# Output of a DFT surrogate for known or invented materials (not calculations)

ML-DFT-r2SCAN run on CsHf2O4F [Cmcm], (001) surface finished: ionization energy = 5.37 eV
ML-r2SCAN+rVV10 with HSE06 band edges run on tetragonal MgF2(110)/orthorhombic CuSbS2(001) heterostructure finished: valence band lineup (MgF2 measured from CuSbS2) = -5.61 eV
ML-DFT-PBEsol run on Zr2AlB6 [P6/mmm] finished: rigidity modulus = 179 GPa
ML-DFT-r2SCAN run on V2SrRb2Te7 [#15] finished: E_form = -0.92 eV atom⁻¹
ML-DFT-r2SCAN run on HfCuY2O6 [#12], Va_{O}^0, O-rich limit finished: E_f = 3.50 eV
ML-DD-RSH-CAM run on CaB2O4 [#4], B_{Ca} (remark: further charges may be stable) finished: ε(0/+) − Ev = 6.07 eV
ML-DFT-HSE06 run on MgZnSrO3 [P3m1] finished: static εr = 10.5
ML-r2SCAN with HSE06 band edges run on Mn2Ga5 on a GaN(10-10) substrate (remark: this method failed a lab check) finished: n-type SBH = 0.93 eV